Neural-network predictions for known or invented materials (not first-principles results)

Crystal, Symmetry, Case, Theory, Remark, Result
(0001) As3S2Te2 surface, "R-3m, rhombohedral", -, ML-r²SCAN+rVV10, -, electron work function 4.53 eV
HfIr2Mg, "Fm-3m, cubic", -, ML-r²SCAN, -, formation enthalpy -0.90 eV per atom
"orthorhombic SrGd2O4 (100) on top of rhombohedral RbLaS2 (0001), fit 2", -, -, ML-r²SCAN+rVV10 with HSE06 band edges, 4f levels left out, valence band lineup (film measured from the substrate) -0.56 eV
Td-WTe2/monolayer ZrS3, -, -, ML-r²SCAN+rVV10, -, unrelaxed work of separation W_sep 0.28 J/m^2
"amorphous Ge-Te-Sb (15 at.% Te and 12 at.% Sb, balance Ge)", -, -, ML-r²SCAN+rVV10, a learned potential made the glass, material density 5.48 g/cm³
AlGa2HfSn, "I-4m2, tetragonal", -, ML-r²SCAN, -, bulk modulus K 97 GPa
"CaGe0.25Sn0.75O3–SrGe0.25Ti0.75O3 heterointerface, strained to Ba0.5Pb0.5TiO3 (001)", -, -, an ML model of a dielectric-dependent hybrid + spin-orbit coupling, this method failed a lab check, conduction band lineup (second layer measured from the first layer) -0.24 eV
HfSiS/monolayer BiOBr, -, -, ML-r²SCAN+rVV10, -, unrelaxed work of separation W_sep 0.23 J/m^2
(100) CdGa5Tm2 surface, "P4/mmm, tetragonal", -, ML-r²SCAN, -, electron work function 4.02 eV
In31P16Sb16Y, "C2, monoclinic", -, ML-HSEsol, -, estimated Eg 0.79 eV
Cu3O4Sr, "Cmmm, orthorhombic", -, ML-r²SCAN+rVV10, -, bulk modulus K 101 GPa
C2/m Nb2Se(001) on Pca21 HfO2(210), -, -, ML-r²SCAN+rVV10, this method failed a lab check, work of separation 1.14 J/m^2
"MgS0.375Se0.5625Te0.0625–Mg0.8125Hg0.1875Se heterointerface, strained to AlAs0.55Sb0.45 (001)", -, -, ML-HSE06 + spin-orbit coupling, this method failed a lab check, valence band lineup (first layer measured from the second layer) -0.16 eV
orthorhombic Ru2Si (100)/tetragonal Li2CN2 (101), -, -, ML-r²SCAN+rVV10, this method failed a lab check, work of separation 1.30 J/m^2
As15CoGa7MnSc42, "Cmce, orthorhombic", -, ML-r²SCAN, -, room-temperature resistivity 150 μΩ-cm
Cs7Sn7SbSe12, R3, "(10-10) surface, from the bulk band edges", ML-HSE06, -, VBM depth below vacuum 4.13 eV
Li2N4WZr, "Pmn21, orthorhombic", -, ML-r²SCAN, -, bulk modulus K 97 GPa
"Pnnm Ti2Se(010) on Fd-3m C(110), fit 2", -, -, ML-r²SCAN+rVV10 with HSE06 band edges, this method failed a lab check, n-type barrier height 4.28 eV
SrSc2MoO6, P1, -, ML-HSE06, -, estimated Eg 1.86 eV
ScAg on GaAs(001), -, -, ML-r²SCAN, -, interface energy -0.94 J/m^2
"amorphous SiMgLaON (18.3 at.% Si, 15.9 at.% Mg, 6.5 at.% La, 53.4 at.% O and 5.9 at.% N)", -, -, ML-r²SCAN, a learned potential made the glass, estimated band gap including tail states 3.64 eV
Gd2O9Si3, "P63/m, hexagonal", "gadolinium vacancy, at the chemical potential limit most favorable to the defect", ML-r²SCAN with HSE06 band edges, further charges may be stable, defect formation energy E^f for a mid-gap Fermi level 2.90 eV
AgPdBr3N2Cl3, Pmmn, -, ML-r²SCAN+rVV10, -, estimated Eg 0.00 eV
(010) GaIn2Sb3 surface, "Imm2, orthorhombic", -, ML-r²SCAN+rVV10, -, VBM depth below vacuum 4.69 eV
amorphous Sb83Ta17 oxynitride with 29% N, -, -, ML-r²SCAN, a learned potential made the glass, estimated band gap including tail states 2.09 eV
Br3Sc, "C2/m, monoclinic", -, ML-HSE06, -, estimated Eg 3.92 eV
Os (0001)/monolayer PbI2, -, -, ML-r²SCAN+rVV10 with HSE06 band edges, this method failed a lab check, n-type barrier height 0.24 eV
Ca5Co3Fe2Se15Sr5, "P1, triclinic", -, ML-HSE06, -, ε_inf 5.97
K4AsH, C2/c, -, ML-r²SCAN+rVV10, -, average electron effective mass 0.29 m_0
tungsten containing dissolved gallium at 900 kelvin, -, -, ML-r²SCAN, -, free energy of solute segregation to grain boundaries -0.97 eV
Mo (110) bonded to X1 oxyorthosilicate-structured La2SiO5 (100), -, -, ML-r²SCAN+rVV10 with HSE06 band edges, -, n-type barrier height 2.12 eV
(0001) InPt surface, "P6/mmm, hexagonal", -, ML-RPBE, -, RPBE adsorption energy of H -0.37 eV